CsF(100)/K₂S₃(010) interface | ML-r2SCAN+rVV10 with HSE06 band edges | valence offset (film less substrate): -3.4 eV
Ac₂O₃(0001)/B₂O₃(011̄1) interface | ML-r2SCAN+rVV10 with HSE06 band edges | valence offset (film less substrate): 1.9 eV
P63mc BeO(10-10) on P42/mnm SnO2(101) | ML-r2SCAN+rVV10 with HSE06 band edges | valence offset (film less substrate): -0.3 eV
ZnAl₂O₄(110)/tetragonal HfO₂(100) interface | ML-r2SCAN+rVV10 with HSE06 band edges | valence offset (film less substrate): -0.1 eV
ZnCN₂(110)/MoSe₂(0001) interface, coincidence cell 2 | ML-r2SCAN+rVV10 with HSE06 band edges | valence offset (film less substrate): -1.9 eV
Cmc21 Rb2S3(010) on Fdd2 Sr3P4(100), fit 2 | ML-r2SCAN+rVV10 with HSE06 band edges | valence offset (film less substrate): -1.0 eV
MgCN₂(011̄2)/HgF₂(110) interface | ML-r2SCAN+rVV10 with HSE06 band edges | valence offset (film less substrate): 2.0 eV
Pmc21 AlGaN2(010) [wurtzite (10-10)] on P63/mmc HfS2(0001) | ML-r2SCAN+rVV10 with HSE06 band edges | valence offset (film less substrate): 0.1 eV
NbO₂(100)/TlCl(110) interface, coincidence cell 2 | ML-r2SCAN+rVV10 with HSE06 band edges | valence offset (film less substrate): 1.4 eV
P63mc CdS(11-20) on P3221 CaIr2P2(10-10) | ML-r2SCAN+rVV10 with HSE06 band edges | valence offset (film less substrate): -1.8 eV
Y₂MoO₆(100)/GaSb(110) interface | ML-r2SCAN+rVV10 with HSE06 band edges | valence offset (film less substrate): -2.8 eV
CsPbCl₃(100)/PbS(100) interface | ML-r2SCAN+rVV10 with HSE06 band edges | valence offset (film less substrate): -0.4 eV
GaSb(110)/Ge(100) interface | ML-r2SCAN+rVV10 with HSE06 band edges | valence offset (film less substrate): -0.2 eV
Ag₃AsS₄(110)/MgF₂(100) interface | ML-r2SCAN+rVV10 with HSE06 band edges | valence offset (film less substrate): 5.3 eV
F-43m GaP(111)B on I4/mcm TlInTe2(110) | ML-r2SCAN+rVV10 with HSE06 band edges | valence offset (film less substrate): 0.1 eV
LiAlGe(100)/Si(110) interface, coincidence cell 2 | ML-r2SCAN+rVV10 with HSE06 band edges | valence offset (film less substrate): 0.6 eV
ZnSe(110)/GeSe(100) interface | ML-r2SCAN+rVV10 with HSE06 band edges | valence offset (film less substrate): -1.1 eV
RbF(100)/c-BN(100) interface | ML-r2SCAN+rVV10 with HSE06 band edges | valence offset (film less substrate): -4.4 eV
BaCu₂O₂(001)/CuGaO₂(011̄2) interface | ML-r2SCAN+rVV10 with HSE06 band edges | valence offset (film less substrate): -0.1 eV
F-43m ZnS(110) on I-42d ZnCN2(110) | ML-r2SCAN+rVV10 with HSE06 band edges | valence offset (film less substrate): 0.7 eV
CuBS₂(110)/BaHBr(001) interface, coincidence cell 2 | ML-r2SCAN+rVV10 with HSE06 band edges | valence offset (film less substrate): 0.3 eV
K₂PtS₂(001)/Si(110) interface | ML-r2SCAN+rVV10 with HSE06 band edges | valence offset (film less substrate): -0.1 eV
Ag₂ZnSnS₄(001)/As₂Te₃(100) interface | ML-r2SCAN+rVV10 with HSE06 band edges | valence offset (film less substrate): -0.2 eV
P-3m1 CaZn2P2(0001) on I-42d CdSnP2(110) | ML-r2SCAN+rVV10 with HSE06 band edges | valence offset (film less substrate): 0.3 eV
Ba₂Bi₂O₅(100)/BaSnO₃(110) interface, coincidence cell 2 | ML-r2SCAN+rVV10 with HSE06 band edges | valence offset (film less substrate): 1.6 eV
ZnTe(110)/RuIn₃(100) interface | ML-r2SCAN+rVV10 with HSE06 band edges | valence offset (film less substrate): -0.5 eV
MgF₂(101)/La₂O₂Se(011̄1) interface | ML-r2SCAN+rVV10 with HSE06 band edges | valence offset (film less substrate): -4.9 eV
BAs(100)/monoclinic Y₂O₃(101̄) interface | ML-r2SCAN+rVV10 with HSE06 band edges | valence offset (film less substrate): 4.0 eV
Cu₃TaS₄(100)/MgB₇(011) interface | ML-r2SCAN+rVV10 with HSE06 band edges | valence offset (film less substrate): -0.6 eV
Cs₂ZrCl₆(110)/CaS(100) interface | ML-r2SCAN+rVV10 with HSE06 band edges | valence offset (film less substrate): -2.9 eV
cubic C(111)/SnO₂(110) interface | ML-r2SCAN+rVV10 with HSE06 band edges | valence offset (film less substrate): 1.4 eV
AlInAs₂(001) [zincblende (100)]/GaP(110) interface | ML-r2SCAN+rVV10 with HSE06 band edges | valence offset (film less substrate): 0.3 eV